Surrogate-model predictions

Compound	Space group	Case	Method	Result
wurtzite AlN	-	Na_i-v_N complex	ML-estimated HSE06	association energy (v_N (q = +3) + Na_i (q = +1) ⇌ (v_N–Na_i) (q = +4), isolated defects minus complex) -1.25 eV
4H-SiC	P63mc	B on Si's site next to Mg on C's site	surrogate HSE06	association energy (B_Si (q = -1) + Mg_C (q = -1) ⇌ (B_Si–Mg_C) (q = -2), isolated defects minus complex) 0.78 eV
β-Si3N4	P63/m	As on N's site next to Sn on Si's site	surrogate HSE06	association energy (neutral pair from neutral constituents, isolated defects minus complex) 0.09 eV
zinc-blende Si0.5Ge0.5	F-43m	Sn_Ge-C_Ge complex, ordered alloy	estimated HSE06	association energy (p-type limit, E_F = E_v, isolated defects minus complex) 0.14 eV
HfO2	Pca21	Ni_i-Be_Hf complex	ML-predicted HSE06	association energy (Be_Hf (q = -1) + Ni_i (q = +2) ⇌ (Be_Hf–Ni_i) (q = +1), isolated defects minus complex) 2.68 eV
2H-Se2W	-	v_W-Ti_W complex	ML-HSE06	association energy (Ti_W (q = -1) + v_W (q = 0) ⇌ (Ti_W–v_W) (q = -1), isolated defects minus complex) 0.87 eV
diamond cubic Si	Fd-3m	H on Si's site next to Se on Si's site	surrogate HSE06	association energy (n-type limit, E_F = E_c, isolated defects minus complex) 1.28 eV
cubic diamond (C)	-	C_i-Si_C complex	ML-predicted HSE06	association energy (Si_C (q = 0) + C_i (q = 0) ⇌ (Si_C–C_i) (q = 0), isolated defects minus complex) 1.21 eV
bixbyite In2O3	Ia-3	C on In's site next to interstitial vanadium (V, which isn't a vacancy)	ML-HSE06	association energy (C_In (q = +1) + vanadium_i (q = +1) ⇌ (C_In–vanadium_i) (q = +2), isolated defects minus complex) 1.56 eV
C-type O3Y2	-	Ta_Y-Ca_Y complex	ML-predicted HSE06	association energy (Ca_Y (q = -1) + Ta_Y (q = -1) ⇌ (Ca_Y–Ta_Y) (q = -2), isolated defects minus complex) -0.07 eV
tetragonal OSn	-	Cr_i-v_O complex	ML-predicted HSE06	association energy (neutral pair from neutral constituents, isolated defects minus complex) 0.94 eV
cubic O3Sc2	Ia-3	Zr_Sc-Zn_Sc complex	ML-HSE06	association energy (Zn_Sc (q = -1) + Zr_Sc (q = -1) ⇌ (Zn_Sc–Zr_Sc) (q = -2), isolated defects minus complex) 0.33 eV
fluorite CaF2	-	Li_Ca-C_F complex	ML-estimated HSE06	association energy (C_F (q = +3) + Li_Ca (q = -1) ⇌ (C_F–Li_Ca) (q = +2), isolated defects minus complex) 3.07 eV
ordered Hf0.5Zr0.5O2	Pc	Si_Zr-Cu_Hf complex, ordered alloy	ML-HSE06	association energy (neutral pair from neutral constituents, isolated defects minus complex) 1.1 eV
zinc-blende InP	F-43m	Zn on In's site next to interstitial Mn	ML-predicted HSE06	association energy (Zn_In (q = -1) + Mn_i (q = +2) ⇌ (Zn_In–Mn_i) (q = +1), isolated defects minus complex) 0.99 eV
alpha-quartz O2Si	P3221	Lu_Si-F_O complex	ML-estimated HSE06	association energy (F_O (q = -1) + Lu_Si (q = -1) ⇌ (F_O–Lu_Si) (q = -2), isolated defects minus complex) 0.03 eV
zircon (O4SiZr)	-	v_Si-Mg_Si complex	ML-estimated HSE06	association energy (Mg_Si (q = -2) + v_Si (q = 0) ⇌ (Mg_Si–v_Si) (q = -2), isolated defects minus complex) 0.68 eV
hafnon (HfO4Si)	-	Al_Hf-Al_Hf complex	estimated HSE06	association energy (neutral pair from neutral constituents, isolated defects minus complex) 1.2 eV
GaInO4Zn	P2/m	Si_O-Be_Ga complex, ordered alloy	ML-estimated HSE06	association energy (Be_Ga (q = -1) + Si_O (q = +2) ⇌ (Be_Ga–Si_O) (q = +1), isolated defects minus complex) 2 eV
anatase (O2Ti)	-	Sc_Ti-C_O complex	ML-estimated HSE06	association energy (C_O (q = +1) + Sc_Ti (q = -1) ⇌ (C_O–Sc_Ti) (q = 0), isolated defects minus complex) 0.09 eV
wurtzite GaN	P63mc	Ta_Ga-Be_Ga complex	surrogate HSE06	association energy (Be_Ga (q = -1) + Ta_Ga (q = +2) ⇌ (Be_Ga–Ta_Ga) (q = +1), isolated defects minus complex) 1.09 eV
cubic AsGa	-	Sr_Ga-Mg_Ga complex	surrogate HSE06	association energy (Mg_Ga (q = -1) + Sr_Ga (q = 0) ⇌ (Mg_Ga–Sr_Ga) (q = -1), isolated defects minus complex) 0.13 eV
Si2N2O	Cmc21	P on O's site next to Y on Si's site	ML-predicted HSE06	association energy (n-type limit, E_F = E_c, isolated defects minus complex) -0.93 eV
sapphire (Al2O3)	-	Li_i-Hf_Al complex	estimated HSE06	association energy (Hf_Al (q = -1) + Li_i (q = -1) ⇌ (Hf_Al–Li_i) (q = -2), isolated defects minus complex) 1.78 eV